Neural-network predictions for real and hypothetical materials (not first-principles results)

## Hf3Ti3Bi4C4 [R3m]
ML-r2SCAN meta-GGA results
intrinsic resistivity at 300 K: 17.5 μΩ-cm

## Y2HfN3 [I4/mmm]
ML-r2SCAN meta-GGA results
intrinsic resistivity at 300 K: 18.8 μΩ-cm

## hexagonal Li5Ni3N3 [No. 189]
ML-r2SCAN meta-GGA results
intrinsic resistivity at 300 K: 14.6 μΩ-cm

## orthorhombic YO3 [No. 63]
ML-PBEsol+SOC results
intrinsic resistivity at 300 K: 54 μΩ-cm

## cubic ScO (scandium(II) oxide) [No. 225]
ML-r2SCAN meta-GGA results
intrinsic resistivity at 300 K: 26.7 μΩ-cm

## U2Mo [P6/mmm]
ML-r2SCAN meta-GGA results
intrinsic resistivity at 300 K: 55 μΩ-cm

## hexagonal Mn4CuZnC2 [No. 187]
ML-r2SCAN meta-GGA results
intrinsic resistivity at 300 K: 57 μΩ-cm

## Sc2ZrN3 [Immm]
ML-r2SCAN meta-GGA results
intrinsic resistivity at 300 K: 11.3 μΩ-cm

## Mn2Au2Te [P4/mmm]
ML-r2SCAN meta-GGA results
intrinsic resistivity at 300 K: 39.4 μΩ-cm

## rhombohedral Sc3Se8 [No. 148]
ML-r2SCAN meta-GGA results
intrinsic resistivity at 300 K: 125 μΩ-cm

## orthorhombic CaRhGe [No. 62]
ML-r2SCAN meta-GGA results
intrinsic resistivity at 300 K: 39.8 μΩ-cm

## hexagonal SnGaF2 [No. 194]
ML-r2SCAN meta-GGA results
intrinsic resistivity at 300 K: 21.3 μΩ-cm

## tetragonal Sr2Pd3PtAs4 [No. 115]
ML-r2SCAN meta-GGA results
intrinsic resistivity at 300 K: 45.5 μΩ-cm

## orthorhombic Pr2Co3Ga5 [No. 72]
ML-r2SCAN meta-GGA results
intrinsic resistivity at 300 K: 92 μΩ-cm

## tetragonal SrNbIn2 [No. 123]
ML-r2SCAN meta-GGA results
intrinsic resistivity at 300 K: 29.9 μΩ-cm

## tetragonal Ti5SnSb2 [No. 140]
ML-r2SCAN meta-GGA results
intrinsic resistivity at 300 K: 79 μΩ-cm

## tetragonal Sr2CaGa2 [No. 127]
ML-r2SCAN meta-GGA results
intrinsic resistivity at 300 K: 68 μΩ-cm

## tetragonal La9Sc3AlSi11As2 [No. 123]
ML-DFT (PBEsol) results
intrinsic resistivity at 300 K: 102 μΩ-cm

## monoclinic Hf4N5 [No. 12]
ML-r2SCAN meta-GGA results
intrinsic resistivity at 300 K: 63 μΩ-cm

## tetragonal Ag3Sn [No. 139]
ML-r2SCAN meta-GGA results
intrinsic resistivity at 300 K: 9.5 μΩ-cm

## rhombohedral MgBe6N4 [No. 166]
ML-DFT (PBEsol) results
intrinsic resistivity at 300 K: 18.5 μΩ-cm

## orthorhombic Y3Ga5 [No. 63]
ML-r2SCAN meta-GGA results
intrinsic resistivity at 300 K: 53 μΩ-cm

## trigonal Ga2Mn [No. 164]
ML-r2SCAN meta-GGA results
intrinsic resistivity at 300 K: 36.4 μΩ-cm

## Ca2Pt3Si [P63/mmc]
ML-DFT (PBEsol) results
intrinsic resistivity at 300 K: 20.5 μΩ-cm